Machine-learning estimates, not calculations

Task: estimate the ML-predicted HSE06 result for the (Li$_{Si}$–Mg$_{Si}$) defect complex in low quartz (SiO$_{2}$) (remark: shallow levels aren't counted).
Answer: donor ionization energy (+/0) 6.26 eV

Q: What does ML-HSE06 give for the (As$_{O}$–Mo$_{Hf}$) defect complex in m-HfO$_{2}$ (remark: shallow levels aren't counted)?
A: The donor ionization energy (+/0) is 2.57 eV.

Q: What does estimated HSE06 give for the (La$_{Hf}$–Si$_{Zr}$) defect complex in ordered Hf$_{0.5}$Zr$_{0.5}$O$_{2}$ (Pc) (atomically ordered alloy) (remark: shallow levels aren't counted)?
A: The donor ionization energy (+/0) is 4.77 eV.

Q: What does estimated HSE06 give for the (Sn$_{Ge}$–Zn$_{Ge}$) defect complex in Ge-I (remark: shallow levels aren't counted)?
A: The double acceptor level (-/2-) below E$_{c}$ is 0.57 eV.

Task: estimate the ML-predicted HSE06 result for P on Zr's site next to interstitial Cr in monoclinic ZrO2 (P21/c) (remark: shallow levels aren't counted).
Answer: triple donor level (3+/2+) below E$_{c}$ 2.56 eV

Task: estimate the ML-estimated HSE06 result for the (Se$_{Si}$–Mn$_{i}$) defect complex in diamond cubic Si (remark: shallow levels aren't counted).
Answer: donor ionization energy (+/0) 0.09 eV

Task: estimate the surrogate HSE06 result for the (Mg$_{C}$–N$_{i}$) defect complex in cubic diamond (C) (remark: shallow levels aren't counted).
Answer: donor ionization energy (+/0) 3.64 eV